Machine-learning estimates, not calculations

At the surrogate HSE06 level, the H_Si-Si_i pair in Si-I shows a binding energy, neutral complex from neutral partners of 3.97 eV.
At the surrogate HSE06 level, a single Ag atom replacing Ga directly beside the H_i defect in zinc-blende GaSb [F-43m] (remark: shallow levels aren't counted) shows a transition level above valence band (0/-1) of 0.02 eV.